| compound | symmetry | case | functional | ionization energy [eV] |
|---|---|---|---|---|
| triclinic C15H8Br2N2(001) surface | P-1 | - | ML-r2SCAN+rVV10 | 5.5 |
| Fe5O6N | P63mc | (10-10) surface | ML-r2SCAN+rVV10 | 5.3 |